TlGa19As20 (Cm), (10-2) surface by ML-r2SCAN meta-GGA => ionization energy 5.14 eV
Ge3(BF4)F5 (P21/c), (011)-oriented surface by ML-r²SCAN+rVV10 => ionization energy 7.78 eV
BaAlSnH (P3m1), (01-12) surface by ML-r²SCAN+rVV10 => ionization energy 3.80 eV
RbLiTlF5 (C2/c), (20-1)-oriented surface by ML-r2SCAN meta-GGA => ionization energy 7.75 eV
Be19GeO2N10 (P63/mmc), (10-10)-oriented surface by ML-r2SCAN meta-GGA => ionization energy 4.08 eV
KBePO4 (Pna21), (100) surface by ML-r2SCAN meta-GGA => ionization energy 5.83 eV
RbTlIn2Se4 (I422), (310) surface by ML-r²SCAN+rVV10 => ionization energy 5.31 eV
VBN2 (R3m), (11-23) surface by ML-r2SCAN meta-GGA => ionization energy 3.91 eV
garnet-type Ca3Zn3Te2O12, (110)-oriented surface by ML-r2SCAN meta-GGA => ionization energy 5.50 eV
Ti5MnTeO9 (P21), (101)-oriented surface by ML-r2SCAN meta-GGA => ionization energy 4.17 eV
ThAsCl (R-3m), (01-12) surface by ML-r2SCAN meta-GGA => ionization energy 4.90 eV
Sb2SiO2 (Pnma), (010)-oriented surface by ML-r²SCAN+rVV10 => ionization energy 4.79 eV
PbPdP2O7 (Pnma), (100)-oriented surface by ML-r2SCAN meta-GGA => ionization energy 5.74 eV
BaSrO2 (P21/c), (100) surface by ML-r2SCAN meta-GGA => ionization energy 3.26 eV
SiAs2Sb4 (P42/m), (100)-oriented surface by ML-r²SCAN+rVV10 => ionization energy 4.75 eV
TlH2AsO4 (I-42d), (102)-oriented surface by ML-r²SCAN+U+rVV10 => ionization energy 6.81 eV
Si5Se6 (F-43m), (100) surface by ML-r²SCAN+D4 => ionization energy 5.43 eV
LiNiAsO4 (Cmcm), (010)-oriented surface by ML-r²SCAN+U => ionization energy 7.89 eV
NaC10SbF14 (P-1), (010) surface by ML-r2SCAN meta-GGA => ionization energy 6.63 eV
AgC3N2H6S (P-1), (10-1)-oriented surface by ML-r2SCAN meta-GGA => ionization energy 5.64 eV
Ba2GaBi2F (P212121), (012)-oriented surface by ML-r²SCAN+rVV10 => ionization energy 3.63 eV
CaTh(AsO4)2 (I-4m2), (100)-oriented surface by ML-r2SCAN meta-GGA => ionization energy 7.53 eV
CsAlF4 (I4/mcm), (001)-oriented surface by ML-r2SCAN meta-GGA => ionization energy 6.71 eV
BeSi2CN2 (I-4m2), (118)-oriented surface by ML-r²SCAN+rVV10 => ionization energy 5.36 eV
BaHf(BO3)2 (R-3), (0001)-oriented surface by ML-r2SCAN meta-GGA => ionization energy 4.25 eV
Cs2KAs (Cmcm), (100)-oriented surface by ML-r²SCAN+rVV10 => ionization energy 1.53 eV
ScAlTiO5 (Cc), (010)-oriented surface by ML-r2SCAN meta-GGA => ionization energy 7.10 eV
Cs2Te (Fm-3m), (111) surface by ML-r²SCAN+rVV10 => ionization energy 3.04 eV
Ca3BBr3 (P4/mmm), (110)-oriented surface by ML-r2SCAN meta-GGA => ionization energy 3.22 eV
YSI (I41/a), (100) surface by ML-r2SCAN meta-GGA => ionization energy 6.42 eV
TiGeO4 (I41/amd), (411)-oriented surface by ML-r2SCAN meta-GGA => ionization energy 7.86 eV
CaZnGe3O8 (P-1), (100)-oriented surface by ML-r2SCAN meta-GGA => ionization energy 7.24 eV